Learned estimates of DFT results for materials that may not exist

melt-quenched amorphous Al–Bi–O (25.6 at.% Al, 14.4 at.% Bi and 60 at.% O) | ML-r2SCAN with HSE06's shift (remark: a learned potential made the glass; this method failed a lab check) | predicted Tauc gap 3.84 eV